Calculated results with some random noise added

Within approximate HSE06, one O atom in an interstitial position next to the O interstitial in 4H-SiC [P63mc] (remark: O_i–O_i(+2) can rearrange into a lower defect) is found to have a CBM-referenced depth of ε(+2/0) of 2.37 eV.
Sn at a site normally held by Ga and Li substituting for Ga on neighbouring sites in β-Ga2O3 was studied in approximate HSE06, where its binding energy (positive if they attract) (Li_Ga(0) + Sn_Ga(+1) → Li_Ga–Sn_Ga(+1)) equals 0.34 eV.
Substitutional Na on the Be sublattice diffusing with a Be vacancy in charge state -3 in BeO (wurtzite) was studied in approximate HSE06 (remark: The guest and the vacancy have formal charges of one sign, so they may repel, and be kept together only by the definition), where its activation energy for migration (within the (0 0 1) plane) equals 2.11 eV.
Within approximate HSE06, substitutional Hf on the Al site paired with Hf at a site normally held by Al at nearest-neighbour distance in theta-Al2O3 is found to have a binding energy (positive if they attract) (Fermi level at the valence band's top) of -0.62 eV.